# Values estimated by a neural network for known or invented materials (not calculations)

marcasite-type CuSe₂ (101) covered by β-ZrMo₂O₈ (001); ML-r²SCAN+rVV10 (remark: this method failed a lab check); ideal work of separation (W_sep): 0.4 J m⁻²
cubic Lu₂O₃ (100) covered by monoclinic La₂Si₂O₇ (011); ML-r²SCAN+rVV10 (remark: this method failed a lab check); ideal work of separation (W_sep): 2.1 J m⁻²
orthorhombic AlGaN₂ (010) [wurtzite (10-10)] covered by cubic CsH (100); ML-r²SCAN+rVV10 (remark: this method failed a lab check); ideal work of separation (W_sep): 0.9 J m⁻²
fluorite CaF₂ (111) covered by hexagonal BeO (10-10); ML-r²SCAN+rVV10 (remark: this method failed a lab check); ideal work of separation (W_sep): 0.9 J m⁻²
brownmillerite-type Ca₂Al₂O₅ (110) covered by fcc Cu (100); ML-r²SCAN+rVV10 (remark: this method failed a lab check); ideal work of separation (W_sep): 1.1 J m⁻²
orthorhombic FeP₂ (101) covered by cubic ScPdSb (110); ML-r²SCAN+rVV10 (remark: this method failed a lab check); ideal work of separation (W_sep): 2.4 J m⁻²
cubic Si (111) covered by tetragonal Ga₂AsP (112) [zincblende (110)], lattice match 2; ML-r²SCAN+rVV10 (remark: this method failed a lab check); ideal work of separation (W_sep): 2.0 J m⁻²
cubic Ge (110) covered by TaN (11-20) (P-62m), lattice match 2; ML-r²SCAN+rVV10 (remark: this method failed a lab check); ideal work of separation (W_sep): 1.4 J m⁻²